Machine-learning estimates, not calculations

ML-r2SCAN+rVV10 gives cubic LaPd$_3$ (111)/orthorhombic Pd$_2$B (101) an interfacial work of separation of 2.96 J/m^2. ML-r2SCAN+rVV10 predicts that face-centered cubic Pt (110)/hexagonal LaCu$_2$ (10-11) has an interfacial work of separation of 4.41 J/m^2. ML-r2SCAN+rVV10 gives orthorhombic Mo$_2$C (101)/hexagonal CaAgP (10-10) (remark: this method failed a lab check: work of separation) an interfacial work of separation of 2.93 J/m^2. ML-r2SCAN+rVV10 gives Pm-3m Ni3Ge(100) on P63mc InN(10-10) (remark: this method failed a lab check: work of separation) an interfacial work of separation of 3.03 J/m^2. ML-r2SCAN+rVV10 predicts that tetragonal NbP (001)/rhombohedral MgCN$_2$ (01-12) (remark: this method failed a lab check: work of separation) has an interfacial work of separation of 1.7 J/m^2. ML-r2SCAN+rVV10 predicts that trigonal Ta$_2$C (10-10)/orthorhombic GeSe (100) (remark: this method failed a lab check: work of separation) has an interfacial work of separation of 2.8 J/m^2. ML-r2SCAN+rVV10 predicts that K (110) in contact with polar orthorhombic hafnia-type HfO$_2$ (110) (remark: this method failed a lab check: a work of adhesion's change between two substrates) has an interfacial work of separation of 0.7 J/m^2. ML-r2SCAN+rVV10 predicts that tetragonal CoPt (101)/cubic KBr (110) (remark: this method failed a lab check: work of separation) has an interfacial work of separation of 0.54 J/m^2. ML-r2SCAN+rVV10 predicts that B3 AlSb (110)/trigonal CuScS$_2$ (11-20) has an interfacial work of separation of 0.63 J/m^2. ML-r2SCAN+rVV10 predicts that monoclinic Hf$_2$Te (001)/α-SrTa$_2$O$_6$ (100) (remark: this method failed a lab check: work of separation) has an interfacial work of separation of 0.99 J/m^2. ML-r2SCAN+rVV10 predicts that Fm-3m Au(100) on P-421c Pd4S(100) has an interfacial work of separation of 2.85 J/m^2. ML-r2SCAN+rVV10 predicts that Fd-3m Lu2Sn2O7(110) on F-43m ZnSe(110) has an interfacial work of separation of 0.61 J/m^2. ML-r2SCAN+rVV10 predicts that cubic ZrRu (100)/zinc-blende BN (110) (remark: this method failed a lab check: work of separation) has an interfacial work of separation of 2.66 J/m^2. ML-r2SCAN+rVV10 gives Ca (001) in contact with LiYF$_4$ (101) (remark: this method failed a lab check: a work of adhesion's change between two substrates) an interfacial work of separation of 0.61 J/m^2. ML-r2SCAN+rVV10 gives rhombohedral Pt$_2$Te$_3$ (0001)/hexagonal YSi$_2$ (10-10) an interfacial work of separation of 0.48 J/m^2. ML-r2SCAN+rVV10 predicts that P4/nmm SnO(001) on Pnma SrH2(100) has an interfacial work of separation of 0.42 J/m^2. ML-r2SCAN+rVV10 predicts that cubic ZrC (100)/hexagonal Cr$_2$AlC (0001) has an interfacial work of separation of 3.75 J/m^2. ML-r2SCAN+rVV10 predicts that Imm2 Cu2SnTe3(010) on P63/mmc Zr(0001) has an interfacial work of separation of 2.36 J/m^2. ML-r2SCAN+rVV10 predicts that Pnma Pt3Ge2(001) on I4/mmm NbGa3(101) has an interfacial work of separation of 2.45 J/m^2. ML-r2SCAN+rVV10 gives P63/mmc Pt2Si3(0001) on P63mc InN(10-10) (remark: this method failed a lab check: work of separation) an interfacial work of separation of 2.52 J/m^2. ML-r2SCAN+rVV10 gives cubic TiRu (110)/high-temperature BaGeO$_3$ (001) (remark: this method failed a lab check: work of separation) an interfacial work of separation of 1.17 J/m^2. ML-r2SCAN+rVV10 predicts that Sn(100) on CaWO4(112) (scheelite structure) (remark: this method failed a lab check: a work of adhesion's change between two substrates) has an interfacial work of separation of 0.45 J/m^2. ML-r2SCAN+rVV10 gives hexagonal MoTe$_2$ (0001)/cubic Na$_2$S (111) an interfacial work of separation of 0.26 J/m^2. ML-r2SCAN+rVV10 predicts that orthorhombic Ir$_2$Si (100)/tetragonal Mo$_2$B (001) has an interfacial work of separation of 5.44 J/m^2. ML-r2SCAN+rVV10 predicts that hexagonal Ti (0001)/cubic Rb$_2$Te (110) (remark: this method failed a lab check: work of separation) has an interfacial work of separation of 0.89 J/m^2. ML-r2SCAN+rVV10 gives tetragonal ThOS (001)/cubic Na$_2$Se (111) an interfacial work of separation of 0.29 J/m^2. ML-r2SCAN+rVV10 predicts that cubic RuGe (100)/anti-K2NiF4-type Ca$_4$Bi$_2$O (001) has an interfacial work of separation of 1.91 J/m^2. ML-r2SCAN+rVV10 gives C2/m TaTe2(20-1) on P21/m V2O5(001) (remark: this method failed a lab check: work of separation) an interfacial work of separation of 0.37 J/m^2. ML-r2SCAN+rVV10 gives Pnma P2O5(100) on Fm-3m BaTe(100) an interfacial work of separation of 0.35 J/m^2. ML-r2SCAN+rVV10 predicts that hexagonal Mo$_2$GaC (0001)/trigonal La$_2$O$_2$Se (0001) (remark: this method failed a lab check: work of separation) has an interfacial work of separation of 1.77 J/m^2. ML-r2SCAN+rVV10 predicts that cubic TiC (100)/cubic antiperovskite Ca$_3$PN (100) (remark: this method failed a lab check: work of separation) has an interfacial work of separation of 1.37 J/m^2. ML-r2SCAN+rVV10 gives P63/mmc Co(10-11) on Fm-3m NaI(110) (remark: this method failed a lab check: work of separation) an interfacial work of separation of 0.76 J/m^2.